{"compound": "Fe₃Rh₄Sn", "space_group": "Pmmm", "method": "ML-DFT (r2SCAN)", "ε″(633 nm)": 28.5}